Ca6AuPt5 (Cmmm)
functional: ML-r2SCAN
calculated density: 9 g/cm^3

TaFe$_2$MnB$_4$ (Pmm2)
functional: ML-r2SCAN
calculated density: 9.0 g/cm^3